Estimated by a model fitted to DFT

compound & functional & remark & work of separation [J/m²] \\
\hline
IrO$_{2}$(100)/ZrSe$_{3}$(001) & ML-predicted r2SCAN+rVV10 & this method failed a lab check: work of separation & 0.59 \\
SrCuAs(0001)/Ba$_{2}$PbO$_{4}$(112) & ML-predicted r2SCAN+rVV10 & - & 1.85 \\